Approximate values from a learned model for real and hypothetical materials.

Calculations on tetragonal Sr2TiO4(001) with a chalcopyrite AgGaTe2(101) overlayer with ML-r2SCAN+rVV10 yield a dipole potential step across the interface of 2.20 eV.